Output of a DFT surrogate for possibly hypothetical materials.

Within ML-DFT-r2SCAN, Ti2N2F [C2/c, monoclinic] is found to have a bulk modulus B0 of 184 GPa.